Estimates for ideal, clean interfaces

Compound; Method; Remark; Work of separation per unit area [J/m²]
body-centered cubic W(100)/orthorhombic RbO(011) stack; ML-predicted r²SCAN+rVV10; this method failed a lab check: work of separation; 0.46